the GaAs/MgSTe (Te content 12.5%) heterojunction grown on AlAs(110) was studied in ML-HSE06 + spin-orbit coupling (remark: this method failed a lab check), where its conduction band offset E$_c$(MgS$_{0.875}$Te$_{0.125}$) − E$_c$(GaAs) equals 0.52 eV.